Estimates for ideal, clean interfaces

ML-r2SCAN+rVV10 predicts that Pnma IrSi(010) on Im-3m Cr(111) has a work of separation of 3.98 J/m². ML-r2SCAN+rVV10 predicts that R3̄m KYS₂(101̄4) with a P4/mmm CuAu(001) overlayer (remark: this method failed a lab check: work of separation) has a work of separation of 1.25 J/m².